TiRu(110) (Pm-3m)/HfSiO4(101) (I4_1/amd) interface, fit 3; ML-r2SCAN+rVV10; shortest interfacial contact distance: 2.05 Å
CaB2O4(001) (Pbcn)/AlInAs2(100) (P-4m2) [zincblende (110)] interface; ML-r2SCAN+rVV10; shortest interfacial contact distance: 1.83 Å
NbAu2(11-20) (P6/mmm)/Ba3V2O8(01-12) (R-3m) interface, fit 3; ML-r2SCAN+rVV10; shortest interfacial contact distance: 1.98 Å
TiN(100) (Fm-3m)/TlSbTe2(01-12) (R-3m) interface, fit 2; ML-r2SCAN+rVV10; shortest interfacial contact distance: 2.94 Å
Nb3Si2(111) (P4/mbm)/Ta2AlC(0001) (P6_3/mmc) interface; ML-r2SCAN+rVV10; shortest interfacial contact distance: 2.51 Å
I41/a BaWO4(101) on R-3m Sr3V2O8(01-12); ML-r2SCAN+rVV10; shortest interfacial contact distance: 2.46 Å
MgF2(110) (P4_2/mnm)/NaHoS2(0001) (R-3m) interface; ML-r2SCAN+rVV10; shortest interfacial contact distance: 2.30 Å
I4/mcm Pt3Ge(112) on C2/m NbSb2(20-1); ML-r2SCAN+rVV10; shortest interfacial contact distance: 2.52 Å
Fm-3m Mg2Si(111) on I4/mmm K2HgO2(001); ML-r2SCAN+rVV10; shortest interfacial contact distance: 1.99 Å
ZrB12(100) (Fm-3m)/AlInAs2(100) (P-4m2) [zincblende (110)] interface; ML-r2SCAN+rVV10; shortest interfacial contact distance: 2.05 Å
CdBr2(0001) (P6_3mc) [4H polytype]/TaNi2(001) (I4/mmm) interface; ML-r2SCAN+rVV10; shortest interfacial contact distance: 2.54 Å
F-43m AlAs(110) on P42/n Hf3Ge(110); ML-r2SCAN+rVV10; shortest interfacial contact distance: 2.58 Å